Learned estimates of DFT results (not calculations):

Q: What does ML-r²SCAN+U+rVV10 give for neutral v_{O} in MoO(VO4) (space group P4/n, tetragonal) (O-rich)?
A: The formation enthalpy is 3.2 eV.

Q: What does ML-r2SCAN give for the (010) surface of Sc6Rh5Pt (space group Cmmm)?
A: The γ_surf is 1.6 J/m².

Task: estimate the ML-r²SCAN+rVV10 result for YH2Cl (space group R-3m, rhombohedral) (for T = 300 K).
Answer: isotopically pure lattice thermal conductivity 10 W m-1 K-1

Task: estimate the ML-r2SCAN result for amorphous ZrO2 with a Ba3Rh metal gate (remark: a learned potential made the glass; this method failed a lab check).
Answer: EWF 3.5 eV

Task: estimate the ML-HSE06 result for diyttrium tritelluride (Y2Te3) (space group R-3m, rhombohedral).
Answer: ΔE_f -1.6 eV per atom

Task: estimate the ML-HSE06 result for CsTl2Li2Cl6 (space group C2/m, monoclinic).
Answer: estimated E_gap 0.2 eV

Task: estimate the ML-r2SCAN result for a PtBi/InAlP2 (001) Schottky junction.
Answer: energy per unit interface area 0.6 J/m²

Q: What does ML-r2SCAN give for K3BiTe3 (space group P2_13, cubic)?
A: The r2SCAN-calculated ε_inf is 5.4.

Q: What does ML-r²SCAN+rVV10 give for P21/m Ta2Se3(10-1) on P3m1 CuScS2(11-20) (remark: this method failed a lab check)?
A: The ideal work of separation is 0.5 J/m².

Q: What does ML-HSE06 on a learned potential's paths give for interstitial yttrium diffusion in YCuS2 (space group P2_12_12_1, orthorhombic) (ion charge: 1, path: the easiest)?
A: The migration barrier is 1.4 eV.

Q: What does ML-r²SCAN with HSE06 band edges give for Cr_{Al} in hexagonal strontium monoaluminate (space group P6_3, hexagonal) (Δμ at the growth limit of lowest defect ΔH_f) (remark: further charges may be stable)?
A: The E_form (E_F at midgap) is 1.1 eV.

Task: estimate the ML-HSE06+SOC result for the In0.625Ga0.375As0.875P0.125–AlP0.75As0.25 heterointerface, coherently strained to (001)-oriented GaAs (remark: this method failed a lab check).
Answer: valence band offset E_v(In0.625Ga0.375As0.875P0.125) − E_v(AlAs0.25P0.75) 0.9 eV

Q: What does ML-HSE06 give for GeMoSe5 (space group P-1, triclinic)?
A: The electronic contribution to the dielectric constant is 8.

Task: estimate the ML-r2SCAN result for amorphous SiO2 with a Ca3Sc metal gate (remark: a learned potential made the glass).
Answer: work of adhesion W_ad for rigid separation 3.4 J/m²

Q: What does ML-r2SCAN give for an isolated Zr solute atom in elemental barium (Ba) (space group P6_3/mmc, hexagonal)?
A: The E_sol relative to the pure solute element is 1.3 eV.

Q: What does ML-r²SCAN+rVV10 give for neutral V_{Br} in RbLiZrBr6 (space group P-31c, trigonal) (Br-rich)?
A: The formation enthalpy is 3.3 eV.

Task: estimate the ML-r²SCAN+rVV10 result for the (012) surface of SrScGaTiO6 (space group Pc).
Answer: γ_surf 1.5 J/m²

Task: estimate the ML-PBEsol result for Zr5Al2C3 (space group R-3m).
Answer: room-temperature resistivity 25 μΩ cm

Q: What does ML-r2SCAN give for neutral V_{N} in Mg3Al3Mo3N11 (space group Cc, monoclinic) (N-rich)?
A: The formation enthalpy is 2.7 eV.

Task: estimate the ML-r²SCAN+rVV10 result for C5H7N3Se3 (space group P21/c).
Answer: effective mass (holes) 5 m0

Q: What does ML-r²SCAN+rVV10 with HSE06 band edges give for P2_1/c Mg3P2O8 (011)/Fm-3m MgS (100)?
A: The valence band offset E_v(Mg3P2O8) − E_v(MgS) is -2.9 eV.

Q: What does ML-HSE06 give for melt-quenched amorphous Si0.73Sc0.27O1.65N0.143 (remark: a learned potential made the glass)?
A: The estimated bandgap energy with band tails included is 4.9 eV.

Q: What does ML-r²SCAN+rVV10 with HSE06 band edges give for O_{F} in BaTa2F12 (space group P-1, triclinic) (remark: further charges may be stable)?
A: The (+1/0) CTL above the VBM is 1.9 eV.

Task: estimate the ML-r²SCAN+U+rVV10 and HSE06 result for Rb2NaFeCl6 (space group Fm-3m, cubic).
Answer: electronic contribution to the dielectric constant 2.9

Q: What does ML-r²SCAN+rVV10 give for C14H11EuN2O11 (space group P-1, triclinic)?
A: The CBM effective mass is 24 m0.

Task: estimate the ML-r²SCAN+rVV10 with HSE06 band edges result for the Ta (110)/AlPO4 (10−12) interface.
Answer: Φ_Bn 2.8 eV

Q: What does ML-r2SCAN give for the (001) face of Ba2CuTa3O10 (space group P4/mmm, tetragonal)?
A: The γ_surf is 0.7 J/m².

Q: What does ML-PBEsol give for the (112) face of Ce3MgN4 (space group P4/mmm, tetragonal)?
A: The γ_surf is 1.0 J/m².

Task: estimate the ML-r²SCAN+U result for V5CuO19F3 (space group I4/mmm, tetragonal).
Answer: CBM effective mass 5 m0

Q: What does ML-r2SCAN give for the (100) surface of AgPd5Mg2 (space group Immm)?
A: The E_vac − E_F is 4.4 eV.

Task: estimate the ML-r²SCAN+rVV10 result for CaAc2O4 (space group Pbcn, orthorhombic).
Answer: estimated E_gap 3.6 eV

Task: estimate the ML-r2SCAN result for the (40-1) face of ZrW4Si3 (space group C2/m, monoclinic).
Answer: E_vac − E_F 4.3 eV